Calculated results with some random noise added

formula; symmetry; case; method; remark; position of the 0/-2 level above the VBM [eV]
monoclinic HfO2; P21/c; Ba_Hf-Sr_Hf complex; approximate HSE06; the host may rearrange around Ba_Hf–Sr_Hf(0); 2